Surrogate-model predictions

{"compound": "yttrium diboride (11-20)/LaRh2(100) stack", "method": "surrogate r2SCAN+rVV10", "interfacial work of separation [J/m²]": 3.15}
{"compound": "P4/mmm NbRu(110) on P4/nmm InBi(001)", "method": "surrogate r2SCAN+rVV10", "interfacial work of separation [J/m²]": 2.14}
{"compound": "tin(100)/yttrium phosphate (110) stack", "method": "surrogate r2SCAN+rVV10", "remark": "this method failed a lab check: work of separation", "interfacial work of separation [J/m²]": 0.36}
{"compound": "LaZn(110)/Ti3Ge(110) stack", "method": "surrogate r2SCAN+rVV10", "interfacial work of separation [J/m²]": 2.27}
{"compound": "Cu2CdSiTe4(103)/Li2PdO2(001) stack", "method": "surrogate r2SCAN+rVV10", "interfacial work of separation [J/m²]": 0.42}
{"compound": "Ag3Sn(001)/vanadium monoboride (010) stack", "method": "surrogate r2SCAN+rVV10", "interfacial work of separation [J/m²]": 3.03}
{"compound": "BaAg5(10-10)/NbGa3(101) stack", "method": "surrogate r2SCAN+rVV10", "interfacial work of separation [J/m²]": 2.01}
{"compound": "LuIr2(110)/tellurium trioxide (01-12) stack", "method": "surrogate r2SCAN+rVV10", "remark": "this method failed a lab check: work of separation", "interfacial work of separation [J/m²]": 4.92}
{"compound": "P-6m2 TaN(10-11) on P6/mmm SrAg5(0001)", "method": "surrogate r2SCAN+rVV10", "interfacial work of separation [J/m²]": 2.68}
{"compound": "niobium carbide (100)/calcium iodide (0001) stack", "method": "surrogate r2SCAN+rVV10", "remark": "this method failed a lab check: work of separation", "interfacial work of separation [J/m²]": 0.35}
{"compound": "scandium monosilicide (001)/Ag3Sn(001) stack", "method": "surrogate r2SCAN+rVV10", "interfacial work of separation [J/m²]": 1.61}
{"compound": "pentatantalum trisilicide (110)/dysprosium dihydride (110) stack", "method": "surrogate r2SCAN+rVV10", "interfacial work of separation [J/m²]": 2.56}
{"compound": "YIr2(111)/HfPdSn(100) stack", "method": "surrogate r2SCAN+rVV10", "remark": "this method failed a lab check: work of separation", "interfacial work of separation [J/m²]": 3.35}
{"compound": "Pnma Pt3Ge2(101) on P21/c La2SiO5(100)", "method": "surrogate r2SCAN+rVV10", "remark": "this method failed a lab check: work of separation", "interfacial work of separation [J/m²]": 1.06}
{"compound": "lanthanum bismuthide (100)/barium orthostannate (001) stack", "method": "surrogate r2SCAN+rVV10", "remark": "this method failed a lab check: work of separation", "interfacial work of separation [J/m²]": 0.58}
{"compound": "thorium mononitride (111)/titanium diselenide (0001) stack", "method": "surrogate r2SCAN+rVV10", "interfacial work of separation [J/m²]": 2.92}
{"compound": "Fm-3m ThN(111) on Fddd TiSi2(010)", "method": "surrogate r2SCAN+rVV10", "interfacial work of separation [J/m²]": 2.94}
{"compound": "P63/mmc Ti(0001) on I-42m Zr3GeO8(101)", "method": "surrogate r2SCAN+rVV10", "remark": "this method failed a lab check: work of separation", "interfacial work of separation [J/m²]": 3.63}
{"compound": "manganese antimonide (10-11)/nickel nitride (0001) stack", "method": "surrogate r2SCAN+rVV10", "interfacial work of separation [J/m²]": 3.01}
{"compound": "R-3c Ga2O3(0001) on Pnma BaBr2(001)", "method": "surrogate r2SCAN+rVV10", "interfacial work of separation [J/m²]": 1.05}
{"compound": "Zr3Al3C5(0001)/trinickel diselenide (11-20) stack", "method": "surrogate r2SCAN+rVV10", "interfacial work of separation [J/m²]": 3.39}
{"compound": "gadolinium tantalate (001)/neodymium gallate (100) stack", "method": "surrogate r2SCAN+rVV10", "interfacial work of separation [J/m²]": 2.12}
{"compound": "lanthanum oxyorthosilicate (100)/CaGeN2(110) stack", "method": "surrogate r2SCAN+rVV10", "interfacial work of separation [J/m²]": 1.4}
{"compound": "R-3c LaAlO3(01-12) on Pnma MoO3(100)", "method": "surrogate r2SCAN+rVV10", "interfacial work of separation [J/m²]": 0.52}